Sc2AmZr3N6 (C2/m) by ML-r2SCAN => shear modulus 153 GPa
ErNiIr (Imma) by ML-r2SCAN => shear modulus 71 GPa
TaAsSe4 (C2) by ML-r2SCAN+rVV10 => shear modulus 16.5 GPa
Nd2Al3Si2 (C2/m) by ML-r2SCAN => shear modulus 63 GPa
CuSc2Ti5O14 (P-1) by ML-r2SCAN+U => shear modulus 73 GPa
NbPt2In5 (I4/mmm) by ML-r2SCAN => shear modulus 43.0 GPa
Ca3MnTiO7 (I4mm) by ML-r2SCAN => shear modulus 99 GPa
Ba3Bi2 (I-42d) by ML-r2SCAN+rVV10 => shear modulus 14.6 GPa
Mn4InBiC2 (P2/m) by ML-r2SCAN => shear modulus 52 GPa
MnZn2B (P2_1/c) by ML-r2SCAN => shear modulus 62 GPa
ordered K0.5Rb1.5Ra2Sr0.75Ca0.25O4 (P-1) by ML-r2SCAN => shear modulus 22.7 GPa
Ba3Sr4Cu4 (Immm) by ML-r2SCAN => shear modulus 8.9 GPa
Ti10SiGe4As4N2 (Cmcm) by ML-r2SCAN => shear modulus 87 GPa
manganese orthostannate (I-42d) by ML-r2SCAN => shear modulus 22.7 GPa
GeIr4Ga5 (P4/mmm) by ML-r2SCAN => shear modulus 53 GPa
Be4Ge5As7P2 (P4_322) by ML-r2SCAN => shear modulus 50 GPa